Surrogate-model predictions

surrogate r2SCAN+rVV10 run on CuAl2 (110) [I4/mcm]/YPt3 (100) [Pm-3m] interface finished: W_sep = 5.2 J/m2
surrogate r2SCAN+rVV10 run on film of K (110) on YTaO4 (010) (remark: this method failed a lab check: a work of adhesion's change between two substrates) finished: W_sep = 0.64 J/m2
surrogate r2SCAN+rVV10 run on Cr3C (001) [Pnma]/Co2B (101) [I4/mcm] interface finished: W_sep = 5.8 J/m2
surrogate r2SCAN+rVV10 run on Sc5Si3 (0001) [P6_3/mcm]/Ti3AlC2 (0001) [P6_3/mmc] interface finished: W_sep = 3.44 J/m2
surrogate r2SCAN+rVV10 run on CoSi2 (110) [Fm-3m]/LaRh2 (111) [Fd-3m] interface finished: W_sep = 3.09 J/m2
surrogate r2SCAN+rVV10 run on Fm-3m Ca(111) on P4/mcc NbTe4(100) finished: W_sep = 1.99 J/m2
surrogate r2SCAN+rVV10 run on Fe (110) [Im-3m]/Ti6Ge5 (110) [Ibam] interface finished: W_sep = 4.4 J/m2
surrogate r2SCAN+rVV10 run on Sm (0001) [P6_3/mmc]/CaCN2 (01-12) [R-3m] interface (remark: this method failed a lab check: work of separation) finished: W_sep = 0.93 J/m2
surrogate r2SCAN+rVV10 run on film of Al (001) on VB (111) (remark: this method has passed no lab check, and failed one on pairs that react) finished: W_sep = 3.43 J/m2
surrogate r2SCAN+rVV10 run on Ni3Ge (110) [Pm-3m]/SiO2 (10-10) [P3_221] interface (remark: this method failed a lab check: work of separation) finished: W_sep = 2.53 J/m2
surrogate r2SCAN+rVV10 run on SiC (111)B [F-43m]/AlN (0001)B [P6_3mc] interface finished: W_sep = 3.44 J/m2
surrogate r2SCAN+rVV10 run on PbTe (110) [Fm-3m]/HfS2 (0001) [P-3m1] interface finished: W_sep = 0.38 J/m2
surrogate r2SCAN+rVV10 run on Immm CsO(010) on P4/nmm Ba2OTe(001) finished: W_sep = 0.36 J/m2
surrogate r2SCAN+rVV10 run on Pd3S (001) [Cmcm]/TiSi2 (001) [Cmcm] interface finished: W_sep = 3.05 J/m2
surrogate r2SCAN+rVV10 run on Sc5Si3 (0001) [P6_3/mcm]/HfSi (001) [Pnma] interface finished: W_sep = 2.89 J/m2
surrogate r2SCAN+rVV10 run on ZrSi2 (010) [Cmcm]/CaGeN2 (100) [I-42d] interface (remark: this method failed a lab check: work of separation) finished: W_sep = 2.92 J/m2
surrogate r2SCAN+rVV10 run on FeCo (110) [Pm-3m]/WC (11-20) [P-6m2] interface finished: W_sep = 4.4 J/m2
surrogate r2SCAN+rVV10 run on BeSiN2 (010) [Pna2_1]/HfO2 (100) [P4_2/nmc] interface finished: W_sep = 1.99 J/m2
surrogate r2SCAN+rVV10 run on Im-3m Ta(110) on Fdd2 PtF4(010) (remark: this method failed a lab check: work of separation) finished: W_sep = 6.17 J/m2
surrogate r2SCAN+rVV10 run on HfTe2 (0001) [P-3m1]/K2PtCl6 (111) [Fm-3m] interface (remark: this method failed a lab check: work of separation) finished: W_sep = 0.26 J/m2
surrogate r2SCAN+rVV10 run on LaYO3 (110) [Pnma]/BaCu2O2 (100) [I4_1/amd] interface finished: W_sep = 1.32 J/m2
surrogate r2SCAN+rVV10 run on P63/mmc TiSe(10-10) on R-3c Ti2O3(11-20) finished: W_sep = 1 J/m2
surrogate r2SCAN+rVV10 run on B6P (10-11) [R-3m]/PtAs2 (110) [Pa-3] interface finished: W_sep = 3.7 J/m2
surrogate r2SCAN+rVV10 run on HfSi2 (010) [Cmcm]/Ag (110) [Fm-3m] interface finished: W_sep = 2.12 J/m2